Y2MgNi2 in Cmmm by ML-r²SCAN -> shear modulus 27 GPa